Surrogate-model predictions for possibly hypothetical materials:

AgB₂SbS₂ (I-4m2) was studied in ML-r²SCAN, where its predicted band gap Eg equals 0.61 eV.